Compound, Symmetry, Functional, Permittivity at 633 nm (ε1)
Sr2PuCu5O12, P-3m1, ML-r²SCAN+U, 4.7
Au1 Si1 Y2, Amm2, ML-r²SCAN, 2.6
YFeSn2, P-1, ML-r²SCAN, 3.7
YGaAu2, Cmce, ML-r²SCAN, -4.6
Al1 Fe1 Ta1, Imma, ML-r²SCAN, 1.9
Au2 Mo1, Fd-3m, ML-r²SCAN, -1.5
Cu4 Fe15 Hf2 Mo5, Fmmm, ML-r²SCAN, -1.5
Ge1 N2 Sc4 Te1, P-6m2, ML-r²SCAN, 0.7
Mn3P2Se, Immm, ML-r²SCAN, 1.7
CaSr2CuAu4, R-3m, ML-r²SCAN, -4.7
Ni1 Rh1 Se1, Pnma, ML-r²SCAN, -0.8
Sc3Ba2, C2/m, ML-r²SCAN, -3.0